Surrogate-model predictions for materials that may not exist (not first-principles results):

ML-r2SCAN meta-GGA run on trigonal intermetallic Ir2In2Ga in #164 finished: intrinsic resistivity at 300 K = 13.2 μΩ-cm
ML-DFT (PBEsol) run on tetragonal holmium manganese cobalt silicide (Ho4MnCo7Si8) in #139 finished: intrinsic resistivity at 300 K = 30.8 μΩ-cm
ML-DFT (PBEsol) run on tetragonal intermetallic ZnAl2 in #129 finished: intrinsic resistivity at 300 K = 4.10 μΩ-cm
ML-r2SCAN meta-GGA run on Nb7VPRu7 in P63/mmc finished: intrinsic resistivity at 300 K = 139 μΩ-cm
ML-r2SCAN meta-GGA run on HfTi5N6 in C2/m finished: intrinsic resistivity at 300 K = 21.9 μΩ-cm
ML-DFT (PBEsol) run on orthorhombic lithium silver telluride (LiAg4Te3) in #74 finished: intrinsic resistivity at 300 K = 64 μΩ-cm
ML-r2SCAN meta-GGA run on orthorhombic scandium germanide (Sc3Ge5) in #43 finished: intrinsic resistivity at 300 K = 74 μΩ-cm
ML-r2SCAN meta-GGA run on cubic intermetallic PtAu3 in #221 finished: intrinsic resistivity at 300 K = 4.46 μΩ-cm
ML-PBEsol with spin–orbit coupling run on tetragonal intermetallic ScTi3Ir4 in #123 finished: intrinsic resistivity at 300 K = 30.9 μΩ-cm
ML-r2SCAN meta-GGA run on trigonal strontium magnesium nickel phosphide (Sr2MgNi15P6) in #147 finished: intrinsic resistivity at 300 K = 61 μΩ-cm
ML-r2SCAN meta-GGA run on tetragonal manganese indium gallium phosphide (Mn2In3Ga4P3) in #115 finished: intrinsic resistivity at 300 K = 59 μΩ-cm
ML-r2SCAN meta-GGA run on trigonal zirconium gallium nitride (Zr10Ga6N) in #162 finished: intrinsic resistivity at 300 K = 158 μΩ-cm
ML-PBEsol with spin–orbit coupling run on hexagonal intermetallic BaPdSn in #189 finished: intrinsic resistivity at 300 K = 74 μΩ-cm
ML-r2SCAN meta-GGA run on Mg3Ta12Al13Fe9 in P-6 finished: intrinsic resistivity at 300 K = 121 μΩ-cm
ML-r2SCAN meta-GGA run on tetragonal intermetallic Zr2Al3 in #139 finished: intrinsic resistivity at 300 K = 20.4 μΩ-cm
ML-r2SCAN meta-GGA run on tetragonal Y8Hf3Mg6ZrGe4 in #107 finished: intrinsic resistivity at 300 K = 90 μΩ-cm